Surrogate-model predictions

zinc-blende GaAs in F-43m, nearest-neighbor pair of Si substituting for As and a Na_Ga substitution by surrogate HSE06 -> binding energy (positive if they attract) (Na_Ga(0) + Si_As(-1) + h⁺ → Na_Ga–Si_As(0)) 0.64 eV
polar orthorhombic HfO2 in Pca21, complex of Mo replacing a Hf atom and a H atom at an interstitial site by estimated HSE06 -> charge-conserving binding energy for Mo_Hf(-2) + H_i(-1) → Mo_Hf–H_i(-3) 0.21 eV
zircon (ZrSiO4), complex of As on the Zr site and Ti substituting for Zr by ML-estimated HSE06 -> binding energy for As_Zr(-1) + Ti_Zr(0) → As_Zr–Ti_Zr(-1) 0.2 eV
wurtzite GaN in P63mc, one Li atom in an interstitial position immediately neighbouring a single Cl atom replacing N by ML-HSE06 -> binding energy evaluated at mid-gap -0.85 eV
4H-SiC, nearest-neighbor pair of Sb at a Si site and P at a Si site by ML-predicted HSE06 -> binding energy (positive if they attract) (P_Si(+1) + Sb_Si(+1) + 2 e⁻ → P_Si–Sb_Si(0)) 0.15 eV
alpha-Al2O3, C_Al-Fe_Al pair by surrogate HSE06 -> binding energy (positive if they attract) (Fermi level at the conduction band's bottom) 0.77 eV
Si-I, nearest-neighbor pair of iodine at a silicon site and aluminum at a silicon site by ML-HSE06 -> binding energy (positive if they attract) (Fermi level at the conduction band's bottom) 1.03 eV
bulk 2H-WSe2, 1NN complex of the P_Se substitutional defect with Cd on the W sublattice by ML-predicted HSE06 -> pair binding energy (Cd_W(0) + P_Se(-1) → Cd_W–P_Se(-1)) 0.46 eV